At the ML-r2SCAN on a learned potential's paths level, Mo migration by the vacancy mechanism in Zn2Mo3 (Im-3m) (path: the easiest) shows a migration barrier of 1.90 eV.
At the ML-HSE06 on a learned potential's paths level, Cu hopping between interstitial positions in Cu2GeSiTe4 (I-42m, no. 121) (ion charge: 1, path: the easiest) shows a migration barrier of 0.20 eV.
At the ML-r2SCAN on a learned potential's paths level, V migration by the vacancy mechanism in VFeZn (I4mm) (path: the easiest) shows a migration barrier of 1.28 eV.
According to ML-r2SCAN on a learned potential's paths, O vacancy diffusion in barium zirconate (R3m, no. 160) (ion charge: -2, path: the easiest) has a migration barrier of 0.64 eV.
According to ML-r2SCAN on a learned potential's paths, Ge vacancy diffusion in Y5Ge6 (Cmmm, no. 65) (path: the easiest) has a migration barrier of 0.59 eV.
At the ML-r2SCAN on a learned potential's paths level, Mo vacancy diffusion in Mo6Si5 (Ibam, no. 72) (path: the easiest) shows a migration barrier of 2.69 eV.
At the ML-r2SCAN on a learned potential's paths level, Ir hopping between interstitial positions in TiIrP (Pnma, no. 62) (path: the easiest) shows a migration barrier of 1.48 eV.
According to ML-r2SCAN on a learned potential's paths, Nd vacancy diffusion in Nd6Al7O16 (I-43d, no. 220) (path: the easiest) has a migration barrier of 2.40 eV.
According to ML-r2SCAN on a learned potential's paths, C hopping between interstitial positions in CaScCH (P6_3mc, no. 186) (path: the easiest) has a migration barrier of 0.86 eV.
According to ML-r2SCAN on a learned potential's paths, Mg vacancy diffusion in Ca2MgO3 (Pmmn, no. 59) (ion charge: 2, path: the easiest) has a migration barrier of 2.03 eV.
At the ML-HSE06 on a learned potential's paths level, Cu migration by the vacancy mechanism in Sm2CuGe4O12 (P-1) (charge: 2, path: the easiest) shows a migration barrier of 1.80 eV.
At the ML-r2SCAN on a learned potential's paths level, Y hopping between interstitial positions in Y29Si15Sb3As3 (I-4, no. 82) (path: the easiest) shows a migration barrier of 1.10 eV.
At the ML-HSE06 on a learned potential's paths level, Ni migration by the vacancy mechanism in Cs2NiAlMo4O16 (P-1) (charge: 2, path: the easiest) shows a migration barrier of 1.78 eV.
According to ML-r2SCAN on a learned potential's paths, N vacancy diffusion in InB7N6 (Fmm2, no. 42) (ion charge: -3, path: the easiest) has a migration barrier of 2.34 eV.
According to ML-HSE06 on a learned potential's paths, Zn migration by the interstitial mechanism in Zn15Si3MoN16 (Pmn21) (charge: 2, path: the easiest) has a migration barrier of 0.31 eV.
At the ML-HSE06 on a learned potential's paths level, O migration by the vacancy mechanism in SrNiO3 (Pnma) (charge: -2, path: the easiest) shows a migration barrier of 1.25 eV.
At the ML-r2SCAN on a learned potential's paths level, O vacancy diffusion in calcium niobium oxynitride (P2_1/c, no. 14) (ion charge: -2, path: the easiest) shows a migration barrier of 0.91 eV.
At the ML-r2SCAN on a learned potential's paths level, O vacancy diffusion in Ba2SrO3 (C2/c, no. 15) (ion charge: -2, path: the easiest) shows a migration barrier of 0.74 eV.
According to ML-r2SCAN on a learned potential's paths, Ge hopping between interstitial positions in HoCu2Ge2 (I4/mmm, no. 139) (path: the easiest) has a migration barrier of 0.28 eV.
According to ML-r2SCAN on a learned potential's paths, C vacancy diffusion in UZr2C3 (Ibam, no. 72) (path: the easiest) has a migration barrier of 3.01 eV.
At the ML-r2SCAN on a learned potential's paths level, Ni hopping between interstitial positions in mu-Ta6Ni7 (path: the easiest) shows a migration barrier of 0.78 eV.
According to ML-r2SCAN on a learned potential's paths, Ba vacancy diffusion in Ba2GdPbO4 (Cmcm, no. 63) (path: the easiest) has a migration barrier of 1.17 eV.
According to ML-r2SCAN on a learned potential's paths, La hopping between interstitial positions in HeLa8N8 (F-43m, no. 216) (ion charge: 3, path: the easiest) has a migration barrier of 1.17 eV.
According to ML-r2SCAN on a learned potential's paths, N vacancy diffusion in CaW3N6 (P6_3/mcm, no. 193) (path: the easiest) has a migration barrier of 1.42 eV.
At the ML-r2SCAN on a learned potential's paths level, Cd hopping between interstitial positions in ordered Mg0.25Cd0.75S (Cmcm, no. 63) (ion charge: 2, path: the easiest) shows a migration barrier of 0.56 eV.
At the ML-r2SCAN on a learned potential's paths level, Ni migration by the interstitial mechanism in La2NiV (P63/mmc) (path: the easiest) shows a migration barrier of 0.54 eV.
According to ML-r2SCAN on a learned potential's paths, O vacancy diffusion in Sr2ZrGeO6 (I4/m, no. 87) (ion charge: -2, path: the easiest) has a migration barrier of 0.62 eV.
At the ML-r2SCAN on a learned potential's paths level, Au vacancy diffusion in body-centered cubic gold (path: the easiest) shows a migration barrier of 0.46 eV.
At the ML-r2SCAN on a learned potential's paths level, Cu migration by the interstitial mechanism in Rh2CuSi (P4/mmm) (path: the easiest) shows a migration barrier of 0.22 eV.
According to ML-r2SCAN on a learned potential's paths, Fe migration by the vacancy mechanism in Fe21Cu2S6 (Fm-3m) (path: the easiest) has a migration barrier of 0.84 eV.
According to ML-r2SCAN on a learned potential's paths, Sr vacancy diffusion in Sr5Ta4Te15 (P-3c1, no. 165) (ion charge: 2, path: the easiest) has a migration barrier of 0.97 eV.
At the ML-r2SCAN+U on a learned potential's paths level, O vacancy diffusion in NiVSi2O7 (P1, no. 1) (ion charge: -2, path: the easiest) shows a migration barrier of 0.70 eV.